Values estimated by a neural network for known or invented materials.

Formula  Symmetry  Theory  Width of hyperbolic range [eV]
Ba2RhSc  R3m, rhombohedral  ML-r2SCAN+rVV10  0.000
Mg2Pd4ScZn  R-3m, rhombohedral  ML-r2SCAN meta-GGA  0.000